Estimates, from a fitted model

# ML-estimated Debye characteristic temperature [K]; ML-estimated coefficient of linear thermal expansion [10⁻⁶ K⁻¹]; ML-estimated atomic volume Ω [Å³]; ML-estimated enthalpy of formation ΔH_f [eV/atom]; ML-estimated shear modulus [GPa]
HgRh2S4 240, 7.4, 18.48, -0.49, 35
Re<sub>3</sub>P<sub>7</sub> 560, 6.0, 14.59, -0.47, 140
Na2GePb 170, 34.1, 27.3, -0.21, 10
Sr<sub>3</sub>N<sub>2</sub> 290, 15.6, 22.8, -0.70, 27
LuSi<sub>2</sub>Ru [Pnma, orthorhombic] 350, 10.1, 16.37, -0.82, 74
Li<sub>0.88</sub>Nb<sub>3</sub>O<sub>0.2</sub>N<sub>3.8</sub> 550, 9.3, 10.24, -1.29, 150
CeAs2Pt2 230, 13.9, 18.86, -0.97, 46
YCu7.66Ga4.34 350, 16.3, 14.03, -0.26, 54
Ba<sub>6</sub>CdSn<sub>6</sub> [P6/mmm, hexagonal] 180, 17.5, 37.4, -0.71, 19
BaCo<sub>2</sub> [Fd-3m, cubic] 180, 14.8, 19.91, 0.15, 18
Ce<sub>2</sub>Tc<sub>3</sub>Si<sub>4</sub> [P2<sub>1</sub>/c, monoclinic] 340, 9.9, 17.59, -0.76, 71
Nd3Co5O12 480, 8.8, 11.39, -2.29, 74
LaNi<sub>2</sub>As<sub>0.69</sub>Ge<sub>1.31</sub> 300, 14.1, 17.13, -0.77, 45
BaSi<sub>3</sub>Au 350, 13.3, 20.7, -0.41, 47
ZrPd2As2 240, 13.5, 16.90, -0.77, 34
Nd<sub>3</sub>Sn<sub>13</sub>Ir<sub>4</sub> 240, 12.6, 22.8, -0.57, 44